Estimates for ideal, clean interfaces

compound; theory; remark; work of separation [J/m²]
NaTmS₂(0001) on a Sr₂TiO₄(001) substrate; estimated r2SCAN+rVV10; -; 0.65
ZrS(001) on a tetragonal PbTiO₃(100) substrate; estimated r2SCAN+rVV10; this method failed a lab check: work of separation; 0.83